Approximate values: calculated results with some random noise added.

In approximate DFT (r2SCAN), the E_m in the (1 0 0) plane (upper bound) associated with In migration by the vacancy mechanism in Al2O3 (C2/m, θ-phase, on Al's site, paired with a vacancy of Al, charge -3) is about 3.1 eV.
Question: For a C atom occupying an O lattice site neighboring a N atom occupying an O lattice site (C(O)–N(O)) in o-HfO2 (Pca2_1), what is the lowest energy found relative to the nearest-neighbour configuration for defects 3.8 Å apart in charge state -3 in approximate DFT (r2SCAN)? Answer: 0.0 eV.
The unrelaxed work of adhesion that approximate r²SCAN+rVV10 assigns to the As(01-12)/1L-MoSi2N4 contact is 0.25 J m-2.
This section concerns Ta alloyed with Cl (T = 900 K), whose minimum segregation energy in approximate DFT (r2SCAN) is -2.82 eV.
With the approximate HSE06 + spin-orbit coupling functional, the conduction band discontinuity ΔE_c (positive if higher in the second layer) for the In0.625Al0.375As–In0.4375Ga0.5625Sb heterointerface (substrate: GaSb(001)) works out to about 0.17 eV.
For the Mg(0001)/SrTiO3(100) interface (remark: this method failed a lab check: a barrier's change between two metals on one substrate), we find the approximate r²SCAN+rVV10 with HSE06 band edges Schottky barrier Φ_n to be -0.1 eV.
The approximate HSE06 + spin-orbit coupling number for the change in electron barrier height (ΔΦ_B,n) of the In-doped a-Ti0.33(Si,Ge)0.67/Si0.5Ge0.5 contact (sample 2, dopant on Ge site 3 in plane 1, next to 1 Ti, 2 Ge and 1 Si) is about 0.05 eV.
Turning to Ta alloyed with S (T = 450 K), the approximate DFT (r2SCAN) minimum segregation energy amounts to about -3.51 eV.
This section concerns a Nb atom occupying a W lattice site neighboring a W vacancy (Nb(W)–V(W)) in 2H-WSe2, whose acceptor ionization energy (0/-) in approximate hybrid DFT (HSE06) is about 0.95 eV.
Using approximate hybrid DFT (HSE06), we find that the double donor level (2+/+) below E_c for a Sn atom occupying a Ga lattice site neighboring a N vacancy (Sn(Ga)–V(N)) in GaN is about 0.71 eV.
The approximate r²SCAN+rVV10 with HSE06 band edges functional places the conduction band discontinuity ΔE_c (positive if higher in the film) for YScO3(001) grown on ZnAs(010) at about 2.1 eV.
In approximate DFT (r2SCAN), the diffusivity activation energy E_A associated with V(Nb)-mediated Ru(Nb) diffusion in Nb is 3.73 eV.
Approximate hybrid DFT (HSE06) predicts the acceptor ionization energy (0/-) for C in an interstitial position neighboring C in an interstitial position (C(i)–C(i)) in Si to be 0.63 eV.
Next is the β-Al1.25In0.5Ga0.25O3–β-In0.25Ga1.75O3 heterointerface (substrate: β-Ga2O3(001)) (remark: this method failed a lab check: barrier for holes), where approximate dielectric-dependent hybrid + spin-orbit coupling puts the valence band discontinuity ΔE_v (positive if higher in the first layer) at about -0.18 eV.
Checked the approximate DFT (r2SCAN) energy to transfer the dopant from the In0.5Ga0.5P interior to the interface for interstitial F at the In0.5Al0.5P/In0.5Ga0.5P(001) interface (impurity sheet density 0.78×10¹⁴ cm⁻²) and got -0.5 eV.
Question: For B on Ga's site next to interstitial Li in wurtzite GaN (P63mc), what is the pairing energy (Fermi level at the conduction band minimum, positive = bound) in approximate hybrid DFT (HSE06)? Answer: about 0.4 eV.
In the approximate r²SCAN+rVV10 description of the Nb(100)/1L-PtS2 contact (remark: the sheet didn't stay whole), the unrelaxed work of adhesion is about 7.19 J m-2.
In the approximate hybrid DFT (HSE06) description of F as an interstitial at the interface of AlAs on GaAs(001) (1.56×10¹⁴ per cm²), the energy change on moving from the main interface site to an interstitial site in the interior of GaAs is about 0.80 eV.
